Surrogate-model predictions

Nb3Ge(100) (Pm-3n)/BiVO4(010) (C2/c) junction | estimated r2SCAN+rVV10 (remark: this method failed a lab check: work of separation) | ideal work of separation (W_sep) 2.7 J/m2
Ba3P14(010) (P21/c)/GaN(10-10) (P63mc) junction | estimated r2SCAN+rVV10 | ideal work of separation (W_sep) 1 J/m2
Pt3Sn(111)–WSi-terminated W5Si3(110) (W5Si3 type) interface | estimated r2SCAN+rVV10 (remark: this method has passed no lab check, and failed one on pairs that react) | separation work 4 J/m2
GaN(110) (F-43m)/PbI2(0001) (P63mc) [4H polytype] junction | estimated r2SCAN+rVV10 | ideal work of separation (W_sep) 0.3 J/m2
YCo5(11-21) (P6/mmm)/LiPd(10-11) (P-6m2) junction | estimated r2SCAN+rVV10 | ideal work of separation (W_sep) 3.1 J/m2
V2AlC(0001) (P63/mmc)/PrOCl(001) (P4/nmm) junction | estimated r2SCAN+rVV10 (remark: this method failed a lab check: work of separation) | ideal work of separation (W_sep) 0.9 J/m2
Li(100) (Im-3m)/Y2C3(110) (I-43d) junction | estimated r2SCAN+rVV10 | ideal work of separation (W_sep) 1.6 J/m2
K(110)–LaGaO3(120) (orthorhombic perovskite type) interface | estimated r2SCAN+rVV10 (remark: this method failed a lab check: a work of adhesion's change between two substrates) | separation work 0.8 J/m2